Surrogate-model predictions (not calculations):

* monoclinic Ba$_{2}$Li$_{3}$VSe$_{6}$ (space group C2/c): ML-DFT (r2SCAN) mean electron effective mass 2.3 electron masses
* Sr6SeS5 (space group C2/m): ML-r²SCAN+rVV10 mean electron effective mass 0.4 electron masses
* orthorhombic MnCrTcBrO$_{6}$ (space group Imm2): ML-r²SCAN+U mean electron effective mass 5 electron masses
* K2MnSnTe4 (space group I-42m): ML-r²SCAN+rVV10 mean electron effective mass 0.4 electron masses
* orthorhombic Li$_{8}$SiS$_{6}$ (space group Pmn2$_{1}$): ML-DFT (r2SCAN) mean electron effective mass 0.7 electron masses
* orthorhombic LiAc$_{2}$InS$_{5}$ (space group Cmc2$_{1}$): ML-DFT (r2SCAN) mean electron effective mass 0.4 electron masses
* SrCdAsF (space group P63mc): ML-DFT (r2SCAN) mean electron effective mass 0.17 electron masses
* orthorhombic Os$_{2}$H$_{8}$Li$_{2}$As$_{8}$O$_{8}$ (space group P2$_{1}$2$_{1}$2$_{1}$): ML-r²SCAN+rVV10 mean electron effective mass 5 electron masses
* monoclinic Mn$_{5}$H$_{2}$F$_{8}$ (space group P2$_{1}$): ML-r²SCAN+U mean electron effective mass 0.6 electron masses
* orthorhombic ScBS$_{3}$ (space group Pna2$_{1}$): ML-DFT (r2SCAN) mean electron effective mass 2.2 electron masses
* triclinic C$_{7}$H$_{8}$O$_{2}$S (space group P$\bar{1}$): ML-r²SCAN+rVV10 mean electron effective mass 5 electron masses
* rhombohedral InTaF$_{6}$ (space group R$\bar{3}$): ML-DFT (r2SCAN) mean electron effective mass 7 electron masses
* SrCa2N2 (space group P-3m1): ML-r²SCAN, without spin-orbit coupling, over all directions mean electron effective mass 0.3 electron masses
* monoclinic Mg$_{4}$BeO$_{5}$ (space group C2/m): ML-r²SCAN, without spin-orbit coupling, over all directions mean electron effective mass 0.4 electron masses
* monoclinic CeSBr (space group P2$_{1}$/c): ML-r²SCAN+rVV10 mean electron effective mass 21 electron masses
* double perovskite Ba$_{2}$HoRuO$_{6}$: ML-DFT (r2SCAN) mean electron effective mass 0.8 electron masses
* triclinic Au$_{8}$H$_{8}$Ag$_{2}$N$_{6}$O$_{11}$Zn (space group P$\bar{1}$): ML-r²SCAN+rVV10 mean electron effective mass 0.9 electron masses
* Ba3TiMnBiO8 (space group P21/c): ML-r²SCAN+U mean electron effective mass 1.1 electron masses
* VAsH4F6 (space group Cmc21): ML-r²SCAN+rVV10 mean electron effective mass 29 electron masses
* cubic Cs$_{2}$ZnPdF$_{6}$ (space group Fm$\bar{3}$m): ML-DFT (r2SCAN) mean electron effective mass 2.6 electron masses
* rhombohedral CoMnV$_{4}$O$_{12}$ (space group R3): ML-r²SCAN+U mean electron effective mass 9 electron masses
* hexagonal PbF$_{3}$ (space group P6$_{3}$cm): ML-r²SCAN+rVV10 mean electron effective mass 1.6 electron masses
* rhombohedral Sr$_{2}$Zn(AsO$_{4}$)$_{2}$ (space group R$\bar{3}$m): ML-DFT (r2SCAN) mean electron effective mass 0.4 electron masses
* Rb2K4Zn2O5 (space group C2/m): ML-DFT (r2SCAN) mean electron effective mass 0.4 electron masses
* orthorhombic Ba$_{2}$Sn$_{2}$Te$_{5}$ (space group Pna2$_{1}$): ML-r²SCAN+rVV10 mean electron effective mass 0.5 electron masses
* monoclinic CsPbRbCl$_{6}$ (space group Cm): ML-r²SCAN+rVV10 mean electron effective mass 1.2 electron masses
* MgTiRh(PO4)3 (space group Cc): ML-r²SCAN+U mean electron effective mass 8 electron masses
* tetragonal PbHBrF$_{2}$ (space group P4$_{1}$): ML-DFT (r2SCAN) mean electron effective mass 0.7 electron masses
* rhombohedral Tl$_{2}$SrO$_{2}$ (space group R$\bar{3}$m): ML-DFT (r2SCAN) mean electron effective mass 0.4 electron masses
* monoclinic ZrPO$_{4}$ (space group P2$_{1}$/c): ML-DFT (r2SCAN) mean electron effective mass 3 electron masses
* monoclinic Nb(PO$_{4}$)H (space group C2/c): ML-r²SCAN+U mean electron effective mass 2.6 electron masses
* triclinic NaSr$_{4}$TlBi$_{2}$Br$_{16}$ (space group P$\bar{1}$): ML-r²SCAN+rVV10 mean electron effective mass 1.6 electron masses